Within ML-r²SCAN with HSE06's shift, melt-quenched amorphous Bi<sub>0.92</sub>Mg<sub>0.08</sub>O<sub>0.515</sub>N<sub>0.63</sub> (remark: a learned potential made the glass; this method failed a lab check) is found to have a predicted optical gap E<sub>opt</sub> from Tauc extrapolation of 1.9 eV. Within ML-r²SCAN+rVV10, two-layer MgSb<sub>2</sub>O<sub>3</sub>Br<sub>2</sub> (remark: this method failed a lab check) is found to have an ideal work of separation of 0.27 J/m². melt-quenched amorphous Ge<sub>6</sub>Si<sub>22</sub>Te<sub>72</sub> was studied in ML-r²SCAN+D3 (remark: a learned potential made the glass), where its energy of formation (E<sub>form</sub>) equals 0.0 eV atom⁻¹. Within ML-r²SCAN, a neutral yttrium monovacancy (V<sub>Y</sub>) in InScY<sub>2</sub> [Imm2, #44] (Y-rich conditions) is found to have a ΔE<sub>f</sub> of 1.5 eV. Within ML-r²SCAN, HfMo in contact with Al<sub>2</sub>O<sub>3</sub>, with 2 O/nm² at the interface (remark: a learned potential made the glass) is found to have a work of adhesion W<sub>ad</sub> for rigid separation of 3.1 J/m². post-perovskite CaPtO<sub>3</sub> (110) with a cubic ScAl<sub>3</sub> (100) overlayer was studied in ML-r²SCAN+rVV10 with HSE06 band edges (remark: this method failed a lab check), where its Schottky barrier to the conduction band equals 1.9 eV. Within ML-r²SCAN with HSE06 band edges, TiSb<sub>2</sub>/c-BN (110) (remark: this method failed a lab check) is found to have a Schottky barrier to the conduction band of 2.9 eV. Within ML-r²SCAN+rVV10, La6NiAs2 [P-62m] is found to have a predicted bandgap of 0.0 eV. Within ML-HSE06 + SOC, the In<sub>0.75</sub>Ga<sub>0.25</sub>As<sub>0.8125</sub>Sb<sub>0.1875</sub>/InAs heterojunction on a (110) InAs substrate (remark: this method failed a lab check) is found to have a valence band step from the second layer to the first layer of 0.2 eV. Within ML-r²SCAN+rVV10, the (001) surface of Nb2Te [C2/m] is found to have a vacuum work function of 3.8 eV. a (101)-oriented TaZrSi<sub>2</sub>PS surface [P4/nmm, #129] was studied in ML-r²SCAN, where its surface energy γ equals 1.5 J/m². TiPt8 on Ge(111) was studied in ML-r²SCAN with HSE06 band edges (remark: this method failed a lab check), where its Schottky barrier to the conduction band equals 0.7 eV. cubic Ge (111) with a cubic LaN (100) overlayer, fit 3 was studied in ML-r²SCAN+rVV10 with HSE06 band edges, where its valence band step from the substrate to the film equals -0.9 eV. Within ML-r²SCAN, Co2HfAu [Fm-3m] is found to have a shear modulus of 78 GPa. melt-quenched amorphous (TeO<sub>2</sub>)<sub>0.889</sub>(Sc<sub>2</sub>O<sub>3</sub>)<sub>0.111</sub> was studied in ML-r²SCAN+rVV10 (remark: a learned potential made the glass), where its Young's modulus equals 49 GPa. Within ML-G0W0 with spin-orbit coupling, Ti<sub>2</sub>KH<sub>2</sub>F<sub>11</sub> [P-1, #2] is found to have a predicted bandgap of 9.6 eV. W<sub>2</sub>Tl<sub>2</sub>O<sub>7</sub> [C2/m, #12] was studied in ML-GW (G0W0 from r²SCAN), where its predicted bandgap equals 4.7 eV. Within ML-r²SCAN+rVV10 with HSE06 band edges, orthorhombic CaTiO<sub>3</sub> (001) with a tetragonal Pd<sub>4</sub>Se (110) overlayer (remark: this method failed a lab check) is found to have a Schottky barrier to the conduction band of 0.7 eV. the Si<sub>0.96875</sub>Sn<sub>0.03125</sub>/Si<sub>0.375</sub>Ge<sub>0.625</sub> heterojunction on a (001) Si<sub>0.5</sub>Ge<sub>0.5</sub> substrate was studied in ML-HSE06 + SOC (remark: this method failed a lab check), where its valence band step from the second layer to the first layer equals -0.4 eV. Within ML-r²SCAN+rVV10 with HSE06 band edges, phosphorus incorporated on the selenium sublattice (P<sub>Se</sub>) in Ba<sub>3</sub>As<sub>2</sub>Se<sub>8</sub> [P2<sub>1</sub>/c, #14] (Δμ at the growth limit of lowest defect ΔH<sub>f</sub>) (remark: further charges may be stable) is found to have a defect formation enthalpy with the Fermi energy at midgap of 2.9 eV. Mn<sub>3</sub>Se<sub>2</sub>F [Cc, #9] was studied in ML-r²SCAN, where its formation energy from the elements equals -1.3 eV atom⁻¹. the β-In<sub>0.5</sub>Ga<sub>1.5</sub>O<sub>3</sub>/β-Al<sub>0.5</sub>In<sub>0.5</sub>GaO<sub>3</sub> heterojunction on a (010) β-Al<sub>1.5</sub>In<sub>0.25</sub>Ga<sub>0.25</sub>O<sub>3</sub> substrate was studied in an ML model of a dielectric-dependent hybrid + SOC (remark: this method failed a lab check), where its conduction band step from the first layer to the second layer equals 0.4 eV. Within ML-r²SCAN+U, SnNa<sub>2</sub>O<sub>3</sub> [C2/m, #12] (temp. 300 K) is found to have an isotopically pure lattice thermal conductivity of 7 W/mK. Within ML-r²SCAN, a (11-24)-oriented BeLaSi surface [P6<sub>3</sub>/mmc, #194] is found to have a surface energy γ of 1.3 J/m². Within ML-r²SCAN, Mo<sub>5</sub>Te<sub>4</sub> [I-4, #82] is found to have a formation energy from the elements of -0.1 eV atom⁻¹. V<sub>V</sub> migration in CuV<sub>4</sub>CsO<sub>7</sub> [I4/m, #87] (ion charge: 2, path: the easiest) was studied in ML-HSE06 on a learned potential's paths, where its migration barrier equals 1.6 eV. Fm-3m Li2Te(110) on P63/mmc WSe2(0001), fit 2 was studied in ML-r²SCAN+rVV10 (remark: this method failed a lab check), where its work of separation W<sub>sep</sub> equals 0.2 J/m². NiC<sub>2</sub>O<sub>4</sub>·2H<sub>2</sub>O [C2/c, #15] was studied in ML-r²SCAN+rVV10, where its effective hole mass equals 5 m0. Fluorine incorporated on the selenium sublattice (F<sub>Se</sub>) in Hg<sub>2</sub>MgSe<sub>3</sub> [Imm2, #44] was studied in ML-r²SCAN+rVV10 with HSE06 band edges (remark: further charges may be stable), where its transition level ε(0/+) measured from the VBM equals 0.9 eV. the As (01-12)–single-layer h-BN interface was studied in ML-r²SCAN+rVV10 with HSE06 band edges (remark: this method failed a lab check), where its Schottky barrier to the conduction band equals 3.3 eV. the fcc Pt (100)/cubic BaTe (100) interface was studied in ML-r²SCAN+rVV10 (remark: this method failed a lab check), where its work of separation W<sub>sep</sub> equals 1.9 J/m². Within ML-r²SCAN, TaYBa<sub>2</sub>S<sub>6</sub> [P2<sub>1</sub>/c, #14] (remark: without LO-TO splitting) is found to have a highest Γ-point phonon frequency of 428 cm-1.